Estimated by a model fitted to DFT

{"formula": "m-hafnium(IV) oxide", "case": "(As_O + Ca_Hf) complex", "xc": "surrogate HSE06", "remark": "shallow levels aren't counted", "trap level Et − Ev (5+/3+) [eV]": 1.14}
{"formula": "SiC", "sg": "F-43m", "case": "Zr migration by the vacancy mechanism, 3C, on Si's site, paired with a vacancy of Si, charge -1", "xc": "ML-r2SCAN", "migration barrier [eV]": 4.11}
{"formula": "ordered Hf0.5Zr0.5O2", "sg": "Pc", "case": "(Na_Zr + V_Hf) complex, ordered arrangement of the alloy atoms", "xc": "estimated HSE06", "remark": "shallow levels aren't counted", "trap level Et − Ev (-/2-) [eV]": 1.67}
{"formula": "wurtzite aluminium nitride", "sg": "P63mc", "case": "(Ga_N + O_N) complex", "xc": "ML-predicted HSE06", "complex binding energy (EF = Ev + Eg/2, isolated defects minus complex) [eV]": 0.35}